crystal	space group	functional	remark	result
ZnCO₃·5H₂O	P2₁/c	ML-r2SCAN+rVV10	-	mean electron effective mass 0.56 electron masses
Rh₂P/O-terminated diamond (111)	-	ML-r2SCAN with HSE06 band edges	this method failed a lab check	electron barrier 3.78 eV
amorphous Ni54B46	-	ML-DFT (r2SCAN)	a learned potential made the glass	formation energy -0.13 eV/atom
Ag₂YAuO₄	Pc	ML-r2SCAN+rVV10	-	static dielectric constant 12.4